Rough figures, taken from calculations and perturbed at random

Calculations on Ag_i in the +1 charge state in SnO2 (rutile) with approximate r2SCAN yield a diffusion barrier (along [0 0 1]) of 0.16 eV.
Calculations on Al on B's site next to N on B's site in bulk hexagonal BN with approximate HSE06 (remark: N_B(+2) may not be converged) yield a binding energy (positive if they attract) (Al_B(0) + N_B(+2) → Al_B–N_B(+2)) of 1.38 eV.
Calculations on C on O's site next to Ge on Al's site in sapphire (Al2O3) with approximate HSE06 (remark: C_O–Ge_Al(+4) may not be converged; the host may rearrange around C_O–Ge_Al(+4)) yield a fixed-charge binding energy (q = +4) of -0.67 eV.
With approximate HSE06, we obtain for a complex of Hf substituting for Ga and a Ga vacancy in β-Ga2O3 (remark: the host may rearrange around Hf_Ga–v_Ga(+1); Hf_Ga–v_Ga can rearrange into a lower defect) a thermodynamic +1/0 level above the valence band of 0.67 eV.
With approximate HSE06, we obtain for the first-neighbour pair formed by interstitial F and a vacant Ca site in fluorite CaF2 (remark: the host may rearrange around v_Ca–F_i(+2); the host may rearrange around v_Ca–F_i(+1)) a +2/+1 level relative to the VBM of 0.68 eV.
With approximate HSE06, we obtain for the Si_La-Zr_La pair in hexagonal La2O3 (remark: the host may rearrange around Si_La–Zr_La(+3)) a ε(+3/+2) − E_V of 0.51 eV.
With approximate HSE06, we obtain for F interstitial with charge +1 in GeO2 (rutile) a migration barrier (along [1 -1 0]) of 1.91 eV.
With approximate HSE06, we obtain for N substituting for Se immediately neighbouring the Re_W substitutional defect in 2H-WSe2 [P63/mmc] (remark: at or just beyond a band edge in HSE06) a (+1/0) level measured from the valence band maximum of -0.15 eV.